At the ML-r2SCAN level, Ni12Rh3Fe in Pmmm shows an electrical resistivity times electron mean free path (ρ·λ) for transport along the best axis of 7.9 ×10⁻¹⁶ Ω m².
At the ML-r2SCAN level, Tb8Cu7Ni8Au in P4mm shows an absorption cross section per unit volume of a small sphere in water from 400 to 700 nm of 17.7 μm²/μm³.
At the ML-r2SCAN+U+rVV10 level, monoclinic RbTlBeBr4 in P21/m, #11 shows a theoretical density of 4.80 g cm⁻³.
According to ML-r2SCAN, Mg2PTe in R-3m has a bandwidth of hyperbolic dispersion of 0.747 eV.